# Predictions of a model fitted to DFT for real and hypothetical materials

ML-r2SCAN+rVV10 run on YB6 (111) on top of PtCoO2 (0001), coincidence cell 3 (remark: this method failed a lab check) finished: work of separation = 5.68 J/m2
ML-r2SCAN+rVV10 run on hexagonal ZnS (10-10) [4H polytype] on top of hexagonal CdS (0001)A (remark: this method failed a lab check) finished: work of separation = 0.75 J/m2
ML-r2SCAN+rVV10 run on Fm-3m PbSe(111) on P-3m1 Ho2O2Se(0001) (remark: this method failed a lab check) finished: work of separation = 0.31 J/m2
ML-r2SCAN+rVV10 run on Ni3P (101) on top of InSe (0001) (P63/mmc) (remark: this method failed a lab check) finished: work of separation = 0.88 J/m2
ML-r2SCAN+rVV10 run on P63mc BeO(10-10) on P-3m1 Ta2C(0001) (remark: this method failed a lab check) finished: work of separation = 1.88 J/m2
ML-r2SCAN+rVV10 run on La2SiO5 (100) on top of SrMg2N2 (10-11), coincidence cell 3 (remark: this method failed a lab check) finished: work of separation = 1.00 J/m2
ML-r2SCAN+rVV10 run on LaYO3 (100) on top of SnO2 (100) (remark: this method failed a lab check) finished: work of separation = 2.22 J/m2
ML-r2SCAN+rVV10 run on Mg (0001) on top of Ti3Ge (110) (remark: this method failed a lab check) finished: work of separation = 1.91 J/m2